Estimates, from a fitted model

Columns: ML-estimated workfunction [eV]; ML-estimated Debye characteristic temperature [K]; ML-estimated highest phonon frequency ω_max [wavenumbers]; ML-estimated volume per atom [Å³]; ML-estimated formation energy [eV/atom]
CdAg2SnS4 is 5.28 204 347 24.2 -0.43
ReH12Se2Br4O4 is 5.05 183 2797 14.64 -0.71
GaSi0.3Sn0.7Te is 4.78 190 402 28.8 -0.30
monoclinic ZnAsS3 (C2/m, #12) is 5.53 244 420 21.2 -0.43
NdCe is 3.04 144 133 33.8 -0.06
CuRuO3 is 5.67 434 643 10.14 -0.99
Se0.8Te0.2 is 5.01 157 228 27.8 -0.01
B6Ir is 5.33 667 1086 7.87 -0.12
BaFe1.93Co0.07As2 is 3.17 296 270 20.4 -0.62
Nb0.9Ti0.1FeSb is 4.22 382 294 17.30 -0.34
Y0.19Ca0.81B6 is 2.94 844 1271 10.08 -0.42
P2Ni3 is 5.01 407 430 11.66 -0.53
SiH6CBr3N is 4.80 181 2990 16.31 -0.55
SnAs2S6 is 5.13 209 412 23.7 -0.25
triclinic Sb2H2OsF14 (P-1, #2) is 6.06 199 1405 13.94 -2.02
Ta3N2 is 3.89 408 624 12.27 -1.01
TiTl2Br6 is 5.13 127 273 30.5 -1.18
P2Te3 is 4.94 176 326 27.5 0.04
ZrSe1.46S0.54 is 5.29 230 306 24.4 -1.58
Pr0.75Ce0.25B5.87 is 2.50 683 1263 10.17 -0.52
SrTi4 is 3.23 280 254 22.7 0.09
CeSi6 is 4.22 448 482 18.79 -0.26
YIS is 4.69 182 309 32.7 -2.09
La0.08Ca0.92B6 is 2.86 829 1294 10.30 -0.44